# A fitted model's guesses for possibly hypothetical materials

ML-r2SCAN run on AgAu27Pd5Pt3Ti6 (P4/mmm) finished: −Re(ε)/Im(ε) at a wavelength of 633 nm = 0.2
ML-r2SCAN run on YZr2 (I4/mmm) finished: −Re(ε)/Im(ε) at a wavelength of 633 nm = 0.2
ML-r2SCAN run on Ir2Mg12RhZn3 (P3m1) finished: −Re(ε)/Im(ε) at a wavelength of 633 nm = 0.5
ML-r2SCAN run on TaTi2W3 (Cmmm) finished: −Re(ε)/Im(ε) at a wavelength of 633 nm = 0.1
ML-r2SCAN run on Zn6Ga4Ag5Sn3Ge2 (C2/m) finished: −Re(ε)/Im(ε) at a wavelength of 633 nm = 0.9
ML-r2SCAN run on MgPt5As (Pm-3m) finished: −Re(ε)/Im(ε) at a wavelength of 633 nm = 0.1
ML-r2SCAN run on Ti2As (I41/amd) finished: −Re(ε)/Im(ε) at a wavelength of 633 nm = 0.1
ML-r2SCAN run on AgIRe3Zr3 (I4/mmm) finished: −Re(ε)/Im(ε) at a wavelength of 633 nm = 0.0